ML-HSE06 gives the (211) surface of Br5KSn2 (I4/mcm) (from the bulk band edges) an E_vac − E_VBM of 6.52 eV.